All values below are estimates from a machine-learned model of what the named method would give, not calculations or measurements. Some random noise has been added.

ML-HSE06 stepwise interstitial binding energy for one Cu atom in an interstitial position bound to a cluster of four Sn substituted next to a vacancy in Ge (remark: all defects neutral): 1.7 eV.
ML-r2SCAN puts the segregation energy (final minus initial energy as the dopant leaves the semiconductor interior for the best interface site) for an extra S atom between lattice sites at the boundary between Si(001) and a film of YRh2 (remark: an idealized interface) at -1.4 eV.
Based on ML-r2SCAN, the best-site segregation energy for a single S atom replacing Si at the plane of contact between TaC and SiGe(110) (remark: an idealized interface) is estimated at -2.9 eV.
For the Zn(0001)/LaScO3(100) (orthorhombic perovskite structure) interface with an amount of B equivalent to 0.41 ML (remark: not checked against measurements), we find the ML-r2SCAN film-substrate work of separation (including relaxation, with the impurity remaining on the surface where it is more stable) to be 1.1 J/m².
In the case of the Pd_i defect with an extra Zr atom between lattice sites as its nearest neighbour in fluorite CeO2, the binding energy (drop in energy from two distant neutral defects to one neutral pair) from ML-HSE06 is 1.49 eV.
For the vacancy-dopant cluster BiB2V in Ge, ML-HSE06 gives the cluster binding energy (isolated neutral vacancy and dopants minus the neutral cluster) as 2.2 eV.
